Machine-learning estimates, not calculations

Task: estimate the ML-HSE06 result for the Ca_Al-P_Al complex in alpha-Al2O3 (R-3c) (remark: shallow levels aren't counted).
Answer: thermodynamic +1/-1 level above the valence band 5.3 eV

Q: What does ML-r2SCAN give for Co migration by the interstitial mechanism in SiC (P63mc) (4H, charge +2)?
A: The migration energy is 2.46 eV.

Task: estimate the ML-r2SCAN result for the -2 state of Si in interstitial configuration in monoclinic HfO2.
Answer: migration barrier 1.96 eV

Task: estimate the surrogate HSE06 result for the B_Zn-Fe_In pair in crystalline InGaZnO4, with Ga and Zn ordered in rows.
Answer: binding energy associated with B_Zn(+1) + Fe_In(+1) → B_Zn–Fe_In(+2) -0.14 eV

Task: estimate the ML-predicted HSE06 result for a complex of Al substituting for Sn and Mg at a Sn site in cassiterite (SnO2) (remark: shallow levels aren't counted).
Answer: -1/-2 level relative to the VBM 1.55 eV

Q: What does surrogate r2SCAN give for the +1 state of the H_Si–V_Si complex in silicon?
A: The activation energy for migration is 1.56 eV.

Task: estimate the ML-estimated HSE06 result for an extra C atom between lattice sites and C on the N sublattice side by side in wurtzite GaN (P63mc).
Answer: binding energy of the -1 complex 0.84 eV

Task: estimate the ML-estimated HSE06 result for the B_Mo-F_S complex in 2H-MoS2 (P63/mmc).
Answer: energy lowering upon pairing, B_Mo(-1) + F_S(0) → B_Mo–F_S(-1) 1.56 eV